Estimates for ideal, clean interfaces

| Compound | Method | Remark | Result |
|---|---|---|---|
| film of tetragonal AlInAs₂(001) [zincblende (100)] on tetragonal BaTiO₃(110) | ML-r²SCAN+rVV10 | - | interface separation energy 0.8 J m-2 |
| film of B20 PdGa(100) on tetragonal PaAs₂(001) | ML-r²SCAN+rVV10 | - | interface separation energy 1.55 J m-2 |
| film of bcc Nb(100) on CsCl-type TlCl(110) | ML-r²SCAN+rVV10 | this method failed a lab check: work of separation | interface separation energy 1.38 J m-2 |
| film of hexagonal Tc(101̄0) on TiSi2-type RuAl₂(111) | ML-r²SCAN+rVV10 | this method failed a lab check: work of separation | interface separation energy 3.96 J m-2 |
| film of orthorhombic CaAg(010) on hexagonal GaS(0001) | ML-r²SCAN+rVV10 | this method failed a lab check: work of separation | interface separation energy 0.74 J m-2 |
| I4/mmm TaNi2(112) on P-4m2 InGaAs2(100) [zincblende (110)] | ML-r²SCAN+rVV10 | this method failed a lab check: work of separation | interface separation energy 2.23 J m-2 |
| film of cubic LaPt₂(100) on orthorhombic SrRuO₃(010) | ML-r²SCAN+rVV10 | - | interface separation energy 4.7 J m-2 |
| Fm-3m Ir(111) on P4mm BaTiO3(100) | ML-r²SCAN+rVV10 | this method failed a lab check: work of separation | interface separation energy 1.64 J m-2 |
| film of hexagonal InN(112̄0) on fluorite ThO₂(110) | ML-r²SCAN+rVV10 | - | interface separation energy 1.09 J m-2 |
| film of orthorhombic PdSi(101) on stannite Cu₂CdGeTe₄(001) | ML-r²SCAN+rVV10 | this method failed a lab check: work of separation | interface separation energy 1.11 J m-2 |
| R-3m LaCuO2(01-12) on Fm-3m ZrO2(111) | ML-r²SCAN+rVV10 | - | interface separation energy 0.94 J m-2 |
| film of orthorhombic Ir₂Si(010) on cubic CdSe(110) | ML-r²SCAN+rVV10 | this method failed a lab check: work of separation | interface separation energy 1.3 J m-2 |
| film of tetragonal ZrSiS(001) on hexagonal Be(101̄0) | ML-r²SCAN+rVV10 | - | interface separation energy 1.12 J m-2 |
| film of B2 ErMg(111) on orthorhombic ZrSi(010) | ML-r²SCAN+rVV10 | - | interface separation energy 2.57 J m-2 |
| film of fcc Cu(111) on marcasite-type OsSb₂(010) | ML-r²SCAN+rVV10 | this method failed a lab check: work of separation | interface separation energy 1.94 J m-2 |
| Al(111) deposited on MgCO₃(101̄4) | ML-r²SCAN+rVV10 | this method failed a lab check: a work of adhesion's change between two substrates | work of interfacial separation per unit area 0.37 J m-2 |
| Fd-3m SrPd2(111) on Pm-3m PaIr3(111) | ML-r²SCAN+rVV10 | - | interface separation energy 3.22 J m-2 |
| Ce(001) deposited on LaOBr(001) | ML-r²SCAN+rVV10 | this method failed a lab check: a work of adhesion's change between two substrates | work of interfacial separation per unit area 0.74 J m-2 |
| film of tetragonal Rb₂CaH₄(001) on cubic RbBr(100) | ML-r²SCAN+rVV10 | - | interface separation energy 0.19 J m-2 |
| film of orthorhombic Ni₂Ge(100) on orthorhombic Ta₃S₂(010) | ML-r²SCAN+rVV10 | - | interface separation energy 1.04 J m-2 |
| film of fcc Ni(110) on orthorhombic Hf₃AlN(001) | ML-r²SCAN+rVV10 | - | interface separation energy 4.48 J m-2 |
| film of C15 YRh₂(110) on InSe(0001) (P6̄m2) | ML-r²SCAN+rVV10 | this method failed a lab check: work of separation | interface separation energy 1.52 J m-2 |
| film of tetragonal TiAl(110) on rutile RuO₂(110) | ML-r²SCAN+rVV10 | - | interface separation energy 5.09 J m-2 |
| P41212 TeO2(110) on Pnma BaCl2(001) | ML-r²SCAN+rVV10 | - | interface separation energy 0.55 J m-2 |